Estimates for ideal, clean interfaces

With ML-estimated r2SCAN+rVV10, we obtain for a cubic TiN(100)/tetragonal BaHfN2(001) stack (remark: this method failed a lab check: work of separation) an interface separation energy of 1.13 J m⁻². With ML-estimated r2SCAN+rVV10, we obtain for a tetragonal BaTiO3(100)/tetragonal ZnGeAs2(100) stack an interface separation energy of 1.03 J m⁻². With ML-estimated r2SCAN+rVV10, we obtain for a hexagonal Pt2B(0001)/orthorhombic NiSi(111) stack an interface separation energy of 3.56 J m⁻². Calculations on a PbFCl-type CaHBr(001)/cubic BaO(100) stack with ML-estimated r2SCAN+rVV10 yield an interface separation energy of 0.28 J m⁻². Calculations on a L21 Co2FeAl(110)/fcc Rh(100) stack with ML-estimated r2SCAN+rVV10 yield an interface separation energy of 4.89 J m⁻². With ML-estimated r2SCAN+rVV10, we obtain for a trigonal Ac2O3(0001)/cubic Ge(111) stack an interface separation energy of 1.15 J m⁻². Calculations on Fm-3m Au(110) on P3121 IrGe4(10-11) with ML-estimated r2SCAN+rVV10 yield an interface separation energy of 2.03 J m⁻². With ML-estimated r2SCAN+rVV10, we obtain for a B2 TbMg(100)/cubic HoTl(110) stack an interface separation energy of 2.27 J m⁻². With ML-estimated r2SCAN+rVV10, we obtain for a hexagonal ScB2(0001)/cubic TiIr3(100) stack an interface separation energy of 6.16 J m⁻². Calculations on a tetragonal Zn3P2(001)/monoclinic NdS2(100) stack with ML-estimated r2SCAN+rVV10 yield an interface separation energy of 0.88 J m⁻². With ML-estimated r2SCAN+rVV10, we obtain for an orthorhombic NiSi(001)/CrB-type TaB(010) stack an interface separation energy of 4.51 J m⁻². Calculations on I41/a BaMoO4(001) on P-4m2 Si3Ge(110) [diamond structure (100)] with ML-estimated r2SCAN+rVV10 yield an interface separation energy of 1.26 J m⁻². Calculations on a hexagonal NbN(10-11)/skutterudite IrAs3(100) stack with ML-estimated r2SCAN+rVV10 (remark: this method failed a lab check: work of separation) yield an interface separation energy of 2.69 J m⁻². With ML-estimated r2SCAN+rVV10, we obtain for an orthorhombic LaRh(010)/orthorhombic Pt3Ge2(100) stack an interface separation energy of 2.88 J m⁻². Calculations on a monoclinic CuAl(10-1)/face-centered cubic Ag(110) stack with ML-estimated r2SCAN+rVV10 yield an interface separation energy of 2.48 J m⁻². With ML-estimated r2SCAN+rVV10, we obtain for a cubic LaRh2(100)/fcc Cu(110) stack an interface separation energy of 2.75 J m⁻². Calculations on Pmmn RuB2(001) on P63mc Ru7B3(10-10) with ML-estimated r2SCAN+rVV10 yield an interface separation energy of 5.03 J m⁻². Calculations on a rhombohedral RbDyO2(10-11)/rhombohedral YOF(0001) stack with ML-estimated r2SCAN+rVV10 yield an interface separation energy of 0.28 J m⁻². With ML-estimated r2SCAN+rVV10, we obtain for a half-Heusler VFeSb(110)/perovskite KTaO3(110) stack an interface separation energy of 1.86 J m⁻². With ML-estimated r2SCAN+rVV10, we obtain for Pm-3m SrTl(100) on Fm-3m Co2FeAl(100) an interface separation energy of 3.04 J m⁻². With ML-estimated r2SCAN+rVV10, we obtain for a cubic YZn(100)/hexagonal MnAs(10-10) stack an interface separation energy of 2.53 J m⁻². Calculations on a hexagonal Hf(10-10)/NaCl-type NdSb(100) stack with ML-estimated r2SCAN+rVV10 yield an interface separation energy of 2.03 J m⁻². Calculations on a cubic CaF2(111)/rhombohedral InSe(0001) stack with ML-estimated r2SCAN+rVV10 yield an interface separation energy of 0.32 J m⁻². Calculations on a trigonal CaZn2P2(10-11)/cubic PbS(111) stack with ML-estimated r2SCAN+rVV10 yield an interface separation energy of 0.45 J m⁻².